Estimates, from a fitted model

ML-estimated thermal conductivity [W/mK]
Ag₂YLuF₈, 1.2
ZrSeO₄, 3.0
RbZr₂Te₆, 6.9
CeErO3, 2.9
Y2ZnO4, 6.1
BaLi₂S₂, 2.5
ErGdS3, 1.3
Cu₃NbS₃.₅Se₀.₅, 2.8
CrMo₆Se₈, 1.9
Cd₂Si, 7.4
Zn₁.₆₉Cu₁.₂₈As₂O₂Se₆, 1.2
CuCr₁.₆Ge₀.₄S₄, 1.7
Cu₃NbS₂.₉O₁.₁, 2.5
In₀.₈Ga₀.₂P, 15
Ca₁.₀₀₈Mg₀.₉₈₄Mn₀.₀₀₁₂V₀.₀₀₅Co₀.₀₀₁₈C₂O₆, 5.9
Cs₃GdBr₆, 0.59